Estimates, from a fitted model

For each compound: ML-estimated E_g [eV]; ML-estimated modulus of compression [gigapascals]; ML-estimated enthalpy of formation ΔH_f [eV/atom]
K4Ag9(VS3)4, 1.47 28.7 -0.73
La1.4Ca1.6Te4, 1.49 37.1 -1.7
Mg4WN4Br1.75Cl0.25, 3.33 58 -1.2
As1 B1 Ge1 Te1, 0.89 48.9 -0.05
nickel metasilicate, 4.65 141 -2.4
Se0.94S0.06, 1.91 14.7 0.03
CsTi0.13W1.87O6, 3.16 82 -2.3
K2V0.8P0.2AgS4, 1.82 21.9 -1.0